* CrGa₈Mg₄Pt₆ (Immm, No. 71): ML-DFT (r2SCAN) estimated band gap Eg 0.00 eV